* V2KrF12 (space group P-1): ML-HSE estimated band gap 4.14 eV